Surrogate-model predictions (not simulated directly)

crystal & method & remark & electron injection barrier [eV] \\
\hline
ML BiOCl contacted by AuIn2 (111) & ML-r2SCAN+rVV10 with HSE06 band edges & this method failed a lab check & -0.29 \\
ML Bi2Te3 contacted by RhTe2 & ML-r2SCAN+rVV10 with HSE06 band edges & this method failed a lab check & -0.23 \\
ML arsenene contacted by NiAl (110) & ML-r2SCAN+rVV10 with HSE06 band edges & this method failed a lab check & 0.66 \\
monolayer GaTe on Re(10-10) & ML-r2SCAN+rVV10 with HSE06 band edges & this method failed a lab check & 0.86 \\
ML WSe2 contacted by Ti (10-10) & ML-r2SCAN+rVV10 with HSE06 band edges & this method failed a lab check & 0.81 \\
monolayer WSSe (Se side down) on Rh(100) & ML-r2SCAN+rVV10 with HSE06 band edges & this method failed a lab check & 1.11 \\
ML Sb2Te3 contacted by Nb (110) & ML-r2SCAN+rVV10 with HSE06 band edges & this method failed a lab check & -0.17 \\
ML PbI2 contacted by W (100) & ML-r2SCAN+rVV10 with HSE06 band edges & this method failed a lab check & 1.17 \\
ML BiOCl contacted by Fe (100) & ML-r2SCAN+rVV10 with HSE06 band edges & this method failed a lab check & -0.57 \\
ML MoSSe (Se side down) contacted by Sn (101) & ML-r2SCAN+rVV10 with HSE06 band edges & this method failed a lab check & 0.88 \\
monolayer SnO on Re(0001) & ML-r2SCAN+rVV10 with HSE06 band edges & this method failed a lab check & 1.59 \\
ML MoSSe (Se side down) contacted by Pb (100) & ML-r2SCAN+rVV10 with HSE06 band edges & this method failed a lab check & 0.64 \\
ML PbI2 contacted by PtTe2 & ML-r2SCAN+rVV10 with HSE06 band edges & this method failed a lab check & 0.13 \\
ML PbI2 contacted by NiAl (110) & ML-r2SCAN+rVV10 with HSE06 band edges & this method failed a lab check & 0.47 \\
ML HfS2 contacted by In (001) & ML-r2SCAN+rVV10 with HSE06 band edges & this method failed a lab check & 0.27 \\
monolayer BiOBr on Sn(100) & ML-r2SCAN+rVV10 with HSE06 band edges & this method failed a lab check & -0.33 \\